Formula, Functional, Remark, Electron barrier from the first layer into the second layer [eV]
"HgMgS (Hg content 56.25%)/ZnSe, pseudomorphic on GaAs0.25P0.75(001)", ML-HSE06 with spin–orbit coupling, this method failed a lab check, 1.08
"InGaAs (In content 75%)/InGaAs (In content 37.5%), pseudomorphic on GaAs(001)", ML-HSE06 with spin–orbit coupling, this method failed a lab check, 0.21
"In0.125Ga0.875As0.625Sb0.375/ZnSSe (Se content 75%), pseudomorphic on Zn0.9375Cd0.0625S(001)", ML-HSE06 with spin–orbit coupling, this method failed a lab check, 0.28
GaAs0.6875P0.3125/In0.5Ga0.5P on AlP(001), ML-HSE06 with spin–orbit coupling, this method failed a lab check, -0.14
"Hg0.1875Zn0.8125S0.8125Te0.1875/Al0.1875Ga0.8125As0.8125Sb0.1875, pseudomorphic on GaAs(001)", ML-HSE06 with spin–orbit coupling, this method failed a lab check, 0.36
"GaAs/SiGe (Ge content 78.125%), pseudomorphic on Ge(110)", ML-HSE06 with spin–orbit coupling, this method failed a lab check, -0.02
AlP0.5625Sb0.4375/AlAs on InAs(001), ML-HSE06 with spin–orbit coupling, this method failed a lab check, 0.03
"In0.1875Al0.4375Ga0.375As/InAlAs (In content 75%), pseudomorphic on GaAs(001)", ML-HSE06 with spin–orbit coupling, this method failed a lab check, -0.47
"InGaAs (In content 75%)/Cd0.375Mg0.625S0.3125Se0.6875, pseudomorphic on InP(001)", ML-HSE06 with spin–orbit coupling, this method failed a lab check, 0.74
In0.125Al0.5625Ga0.3125N/In0.25Al0.375Ga0.375N on AlN(0001), ML-HSE06 with spin–orbit coupling, this method failed a lab check, -0.53
"In0.0625Al0.9375As0.5625Sb0.4375/GaAsSb (Sb content 68.75%), pseudomorphic on In0.5Ga0.5As(001)", ML-HSE06 with spin–orbit coupling, this method failed a lab check, -0.24
"InAs/HgMgSe (Hg content 6.25%), pseudomorphic on InP(001)", ML-HSE06 with spin–orbit coupling, this method failed a lab check, 1.00
"ZnSeTe (Te content 68.75%)/In0.625Ga0.375As0.8125P0.1875, pseudomorphic on GaAs(110)", ML-HSE06 with spin–orbit coupling, this method failed a lab check, -0.71
"In0.125Al0.4375Ga0.4375N/AlGaN (Al content 87.5%), pseudomorphic on In0.0625Ga0.9375N(0001)", ML-HSE06 with spin–orbit coupling, this method failed a lab check, 0.97
InP/In0.625Ga0.375As0.4375P0.5625 on In0.625Al0.375As(001), ML-HSE06 with spin–orbit coupling, this method failed a lab check, -0.12
Si0.25Ge0.75/Al0.0625Ga0.9375As0.75P0.25 on GaAs(001), ML-HSE06 with spin–orbit coupling, this method failed a lab check, 0.16
"GaAsP (P content 18.75%)/Al0.25Ga0.75As0.8125Sb0.1875, pseudomorphic on MgS0.9375Te0.0625(110)", ML-HSE06 with spin–orbit coupling, this method failed a lab check, 0.25
In0.1875Al0.3125Ga0.5N/In0.0625Ga0.9375N on ZnO(0001), ML-HSE06 with spin–orbit coupling, this method failed a lab check, -0.04
"InP/Al0.1875Ga0.8125As0.125Sb0.875, pseudomorphic on InP(001)", ML-HSE06 with spin–orbit coupling, this method failed a lab check, 0.58
"MgS/InGaP (In content 56.25%), pseudomorphic on GaAs(110)", ML-HSE06 with spin–orbit coupling, this method failed a lab check, -0.50
"Al0.375Ga0.625As0.9375P0.0625/Al0.6875Ga0.3125As0.875Sb0.125, pseudomorphic on GaAs(001)", ML-HSE06 with spin–orbit coupling, this method failed a lab check, -0.12
"HgZnTe (Hg content 62.5%)/CdTe, pseudomorphic on CdTe(110)", ML-HSE06 with spin–orbit coupling, this method failed a lab check, 0.73
"In0.5Ga0.5As0.9375Sb0.0625/AlAsSb (Sb content 56.25%), pseudomorphic on AlAs(001)", ML-HSE06 with spin–orbit coupling, this method failed a lab check, 0.45
"MgSTe (Te content 56.25%)/GaSb, pseudomorphic on ZnTe(001)", ML-HSE06 with spin–orbit coupling, this method failed a lab check, -0.52
"GaAsP (P content 56.25%)/InAsP (P content 12.5%), pseudomorphic on InP(001)", ML-HSE06 with spin–orbit coupling, this method failed a lab check, -0.54
"ZnTe/ZnCdTe (Zn content 56.25%), pseudomorphic on Hg0.625Zn0.375Te(001)", ML-HSE06 with spin–orbit coupling, this method failed a lab check, -0.23
"AlSb/InAlAs (In content 87.5%), pseudomorphic on GaAs(110)", ML-HSE06 with spin–orbit coupling, this method failed a lab check, -0.18
InAs/InAs0.4375P0.5625 on InAs(001), ML-HSE06 with spin–orbit coupling, this method failed a lab check, 0.27
"SiSn (Sn content 3.125%)/Si0.71875Ge0.25Sn0.03125, pseudomorphic on Si0.5Ge0.5(001)", ML-HSE06 with spin–orbit coupling, this method failed a lab check, 0.22
"Ge/AlGaAs (Al content 12.5%), pseudomorphic on GaAs(001)", ML-HSE06 with spin–orbit coupling, this method failed a lab check, 0.06
"AlGaAs (Al content 43.75%)/GaSb, pseudomorphic on GaAs0.0625Sb0.9375(001)", ML-HSE06 with spin–orbit coupling, this method failed a lab check, 0.38
"ZnMgS (Zn content 75%)/InGaAs (In content 93.75%), pseudomorphic on InP(110)", ML-HSE06 with spin–orbit coupling, this method failed a lab check, -0.62